Estimated by a model fitted to DFT

Formula  Theory  Work of separation [J m⁻²]
Cmcm TiSi2(010) on Pbcn V2C(110)  ML-predicted r²SCAN+rVV10  4.8
AgInTe₂ (110)/ScPdSb (110) stack  ML-predicted r²SCAN+rVV10  1.6
P6422 TaSi2(0001) on Pm-3m ScPd3(111)  ML-predicted r²SCAN+rVV10  4
Li (111)/SrNb₄O₆ (001) stack  ML-predicted r²SCAN+rVV10  1.8
Ba₂PbO₄ (112)/GeSe (100) stack  ML-predicted r²SCAN+rVV10  1
Pnma NiSi(111) on P63/mmc Er(0001)  ML-predicted r²SCAN+rVV10  3.8
ZrIr₃ (111)/RuAl (100) stack  ML-predicted r²SCAN+rVV10  5
TbMg (100)/HfSiS (001) stack  ML-predicted r²SCAN+rVV10  1.9
ZnO (11-20)/NiWO₄ (120) stack  ML-predicted r²SCAN+rVV10  1.4
K₂Se₃ (100)/ZnGeP₂ (110) stack  ML-predicted r²SCAN+rVV10  0.8
NbGe₂ (0001)/NbAs₂ (10-1) stack  ML-predicted r²SCAN+rVV10  1.9
P42/mnm RuO2(100) on Pm-3m HoHg(110)  ML-predicted r²SCAN+rVV10  4